Surrogate-model predictions

orthorhombic Ag$_{3}$PS$_{4}$(010) on top of cubic AlP(111)B; ML-r²SCAN+rVV10; work of separation W$_{sep}$ 0.53 J/m^2
trigonal SiTe$_{2}$(0001) on top of hexagonal Zr$_{5}$Si$_{3}$(10$\bar{1}$0); ML-r²SCAN+rVV10; work of separation W$_{sep}$ 2.7 J/m^2
Pm-3m HoRh(110) on P63/mmc Pt2B(0001); ML-r²SCAN+rVV10; work of separation W$_{sep}$ 3.55 J/m^2
Zn(0001) in contact with CaO(110) (rock salt type); ML-r²SCAN+rVV10 (remark: this method failed a lab check: a work of adhesion's change between two substrates); work of separation W$_{sep}$ 1.3 J/m^2
β-Mo$_{2}$N(001) on top of cubic VN(100); ML-r²SCAN+rVV10; work of separation W$_{sep}$ 3.68 J/m^2
rhombohedral NiS(02$\bar{2}$1) on top of bcc Nb(100); ML-r²SCAN+rVV10; work of separation W$_{sep}$ 4.01 J/m^2
hexagonal NbN(10$\bar{1}$2) on top of hexagonal Ru(10$\bar{1}$1); ML-r²SCAN+rVV10; work of separation W$_{sep}$ 4.89 J/m^2
L12 HfIr$_{3}$(111) on top of TiSi$_{2}$(010) [Fddd]; ML-r²SCAN+rVV10; work of separation W$_{sep}$ 4.66 J/m^2